Estimates, from a fitted model

Columns: ML-estimated energy gap [eV]; ML-estimated θ_D [K]
LuH$_{18}$C$_3$I$_3$Se$_{18}$N$_9$, 2.0 172
Sm$_2$O$_{2.95}$S$_{0.05}$, 4.8 374
Cd$_{0.4}$Mg$_{0.6}$Se, 3.0 216
NaO12P3Ti2, 3.3 575
BaBiAgSe$_3$, 1.0 181
Sr$_3$I$_4$, 1.6 137
SrNb$_4$O$_{11}$, 3.5 394
tetragonal Be$_{0.98}$Cd$_{0.02}$SiP$_2$ (I$\bar{4}$2d), 2.1 630
NaLuTe$_2$, 2.3 187
H$_{0.2}$O$_{0.8}$, 3.1 254
TlZn$_2$BiCl$_2$O$_3$, 3.2 197
Ba$_4$Mg$_3$SbH$_{11}$, 2.3 333
Cs$_4$CdI$_6$, 4.2 95.7
Ca$_3$TeBi$_2$O$_9$, 2.9 370
cubic In$_2$NiS$_{3.28}$Se$_{0.72}$ (Fd$\bar{3}$m), 1.1 242
CeAsS$_2$O, 1.5 277
orthorhombic RuY$_{0.03}$Sb$_{1.97}$ (Pnnm), 0.27 350
Tb$_2$GaBO$_6$, 5.5 491
Ag2SrSiTe4, 1.1 153
CsI$_3$Pb$_{0.8}$Sn$_{0.2}$, 1.5 110
Ba$_3$InS$_4$I, 3.2 205
Ga$_2$SiBaSe$_6$, 2.8 220
CsMgSb, 1.0 184
Cl$_6$Li$_3$Nd, 6.4 274
Ag$_2$InTe$_2$S, 0.71 148
Ag2GeS2.4O0.6, 2.0 199
Ba2MnGe2O7 (P-421m), 3.7 334
YInS2O, 2.4 290
Au2(SO4)3, 2.6 209
La$_3$Se$_3$ClO$_8$, 4.3 300
Tb(HS)$_3$, 3.3 288
Al$_9$AgO$_{14}$, 6.1 695